Estimated by a model fitted to DFT

According to estimated hybrid DFT (HSE06), a vanadium interstitial adjacent to a barium-on-hafnium substitution in monoclinic HfO2 (P21/c) has an association energy (neutral pair from neutral constituents, > 0 is attractive) of 5.55 eV.
According to estimated HSE06, the In_Si-Mn_i pair in diamond cubic Si (Fd-3m) has a fixed-charge binding energy for In_Si(-1) + Mn_i(+2) → In_Si–Mn_i(+1) of 1.15 eV.
At the ML-estimated HSE06 level, Au on Ge's site next to Mg on Ge's site in diamond-cubic Ge shows a binding energy (positive if they attract) (between neutral defects) of 1.22 eV.
According to ML-estimated HSE06, a single Ag atom replacing Hf and the Al-on-Si substitution side by side in hafnon, HfSiO4 has a stabilization energy of the pair in Ag_Hf(-3) + Al_Si(-1) → Ag_Hf–Al_Si(-4) of -0.96 eV.
According to ML-predicted HSE06, Sb on Si's site next to Sc on Si's site in α-quartz SiO2 has a defect-pair binding energy for Sb_Si(-1) + Sc_Si(-1) → Sb_Si–Sc_Si(-2) of -0.48 eV.
At the ML-HSE06 level, a complex of the C-on-Hf substitution and the Ge-on-Hf substitution at nearest-neighbour separation in Hf0.5Zr0.5O2 in hafnia's polar orthorhombic form, with Hf and Zr in alternate (001) planes shows a binding energy for all-neutral constituents of 0.81 eV.
According to ML-estimated HSE06, O on N's site next to P on Al's site in wurtzite AlN (P63mc) has a binding energy (positive if they attract) (O_N(+1) + P_Al(+2) → O_N–P_Al(+3)) of -1.74 eV.
At the ML-HSE06 level, a Ge_C substitution paired with Ti on the Si site in 4H-SiC shows a binding energy (positive if they attract) (Ge_C(0) + Ti_Si(-1) → Ge_C–Ti_Si(-1)) of 0.26 eV.
At the ML-HSE06 level, the Lu_B-Cr_i complex in hexagonal BN shows a binding energy of the complex formed via Lu_B(0) + Cr_i(+2) → Lu_B–Cr_i(+2) of 1.26 eV.
At the ML-estimated HSE06 level, the nearest-neighbour pair of Sb substituting for Zn and a vacancy left by a missing O atom in crystalline InGaZnO4, with Ga and Zn ordered in rows shows a binding energy when E_F lies at the conduction band's bottom of 1.13 eV.
At the ML-predicted HSE06 level, S on O's site next to interstitial C in θ-Al2O3 shows a binding energy evaluated at the valence band's top of -1.5 eV.
At the surrogate HSE06 level, the Li_Ga-O_i complex in wurtzite GaN shows a binding energy (positive if they attract) (between neutral defects) of 2.05 eV.